Machine-learning estimates, not calculations

## Pm-3m LaPb3(110) with a Fm-3m Ag(111) overlayer
surrogate r²SCAN+rVV10 results
work of separation: 1.45 J/m²